# Surrogate-model predictions for possibly hypothetical materials (not simulated directly)

With ML-HSE06, we obtain for the (11-2) surface of monoclinic F4 Ge1 O2 Sn1 [No. 14] (from the bulk band edges) an ionization potential of 10.77 eV. With ML-r2SCAN, quasi-harmonic to first order, we obtain for rhombohedral Ba1 C2 [No. 166] a mean linear thermal expansion at 300 K by r2SCAN of 14.5 10⁻⁶/K. Calculations on a neutral O vacancy in orthorhombic Ba2 Nb2 O7 [No. 63] (at the O-rich extreme) with ML-r2SCAN yield a formation energy of 5.46 eV. Calculations on tetragonal Au3 Ca1 Ir9 P1 Pu15 [No. 99] with ML-r2SCAN yield an estimated band gap of 0.00 eV. Calculations on the (001) surface of triclinic Au3 Hf5 N7 Sr6 [No. 2] with ML-r2SCAN yield a work function of 2.65 eV. With ML-PBEsol with spin–orbit coupling, we obtain for VZn3CoAg15Sb4 [Pm] a resistivity at 300 K of 43.9 μΩ cm. Calculations on MgI$_2$(0001) [P-3m1] with a CoSi$_2$(111) [Fm-3m] overlayer, coincidence cell 2 with ML-r2SCAN+rVV10 with HSE06 band edges (remark: this method failed a lab check) yield an electron barrier of 2.35 eV. Calculations on a crystalline W$_3$Ir/amorphous HfSiO$_4$ stack with ML-r2SCAN (remark: a learned potential made the glass; this method failed a lab check) yield an effective work function of 4.60 eV. With ML-r2SCAN, we obtain for the (10-11) surface of Sr3LiMg3Sc2O9 [P-31m] a work function of 2.70 eV. Calculations on the (111) surface of monoclinic Al9 Zn2 [No. 14] with ML-r2SCAN yield an adsorption energy of H by r2SCAN of 0.01 eV. With ML-PBEsol, we obtain for monoclinic La2 O5 Ti1 [No. 14] an estimated band gap of 3.84 eV. Calculations on the (010) surface of orthorhombic Ca1 Mn1 S4 Si1 [No. 40] (from the bulk band edges) with ML-r2SCAN yield an ionization potential of 5.98 eV. Calculations on the (0001) surface of rhombohedral N2 Pt2 Ti3 [No. 166] with ML-r2SCAN+rVV10 yield a work function of 4.32 eV. Calculations on triclinic Ba1 Cs1 P1 S4 [No. 1] with ML-r2SCAN+rVV10 (remark: without LO-TO splitting) yield a highest zone-center phonon frequency of 568 cm⁻¹. Calculations on P63mc MgTe(11-20) on P4mm BaTiO3(100) with ML-r2SCAN+rVV10 (remark: this method failed a lab check) yield a work of separation of 0.82 J/m². Calculations on cubic Ga1 Mo1 [No. 198] with ML-r2SCAN yield a resistivity at 300 K of 32.2 μΩ cm.